Crystal	Theory	Interface energy [J/m²]
Ge(001)–TiNi interface	ML-DFT-r2SCAN	0.22
GaAs(110)–Sc₃Si₅ interface	ML-DFT-r2SCAN	0.17
GaN(0001)–Yb interface	ML-DFT-r2SCAN	0.02
CdSe(101̄0)–TiB₂ interface	ML-DFT-r2SCAN	1.83